{"formula": "FeCr2SeS3", "sg": "Imm2", "xc": "ML-HSE06", "ion-clamped dielectric constant": 8.9}
{"formula": "BiSc(BO3)2", "sg": "R-3", "case": "Cl replacing O (Cl_O)", "xc": "ML-HSE06", "remark": "further charges may be stable", "(0/-1) acceptor level above the valence band [eV]": 4.25}